Surrogate-model predictions for materials that may not exist:

When SrMg7AlZn5 (space group P-1) is calculated with ML-r2SCAN, the Poisson ratio is 0.240.

When V5ZnNi8Ge (space group Amm2) is calculated with ML-r2SCAN, the Poisson ratio is 0.320.

We ran ML-r²SCAN+rVV10 on C10H9CdNO8 (space group P-1) and found that its Poisson ratio is 0.309.

We ran ML-r²SCAN+rVV10 on RbMg10Sb4As3 (space group P4_322) and found that its Poisson ratio is 0.264.

We ran ML-r2SCAN on Zr6HSb2 (space group P-62m) and found that its Poisson ratio is 0.269.

When Ti17Mn3Al2Fe10W6 (space group R3m) is calculated with ML-r2SCAN, the Poisson ratio is 0.276.

When ZrTa3H2 (space group P-3m1) is calculated with ML-r2SCAN, the Poisson ratio is 0.331.

We ran ML-r²SCAN+rVV10 on Y2ScP (space group C2) and found that its Poisson ratio is 0.250.

We ran ML-r2SCAN on tellurium trioxide (space group Cmcm) and found that its Poisson ratio is 0.243.

We ran ML-r2SCAN on Mn2Pd3Cu2 (space group C2/m) and found that its Poisson ratio is 0.340.

When BaAg4In2 (space group I4/mcm) is calculated with ML-r2SCAN, the Poisson ratio is 0.352.

When Y4Se5Al (space group P4/m) is calculated with ML-r2SCAN, the Poisson ratio is 0.279.

When La5Si3 (space group I4/mcm) is calculated with ML-r2SCAN, the Poisson ratio is 0.285.

We ran ML-r2SCAN on Mg5Fe5Si9B6 (space group R-3m) and found that its Poisson ratio is 0.213.

We ran ML-r2SCAN on Sc6Ga2OC (space group Fm-3m) and found that its Poisson ratio is 0.181.

When CaV6SiAs3 (space group P-1) is calculated with ML-r2SCAN, the Poisson ratio is 0.234.